{"formula": "monoclinic YSnF7", "sg": "P21, #4", "case": "at T = 300 K", "xc": "ML-DFT (r2SCAN)", "kL (no isotope scattering) [W/(m·K)]": 1.6}
{"formula": "amorphous Ti54Pt25Zr21", "xc": "ML-DFT (r2SCAN)", "remark": "a learned potential made the glass", "formation energy per atom (E_form) [eV/atom]": -0.5}